Neural-network predictions.

| Formula | Space group | Functional | Predicted band gap [eV] |
|---|---|---|---|
| K4Cu3F10 | I4/mmm | ML-DFT-HSE06 | 1.5 |
| Cs2LiGdCl6 | Fm-3m | ML-DFT-HSE06 | 6.2 |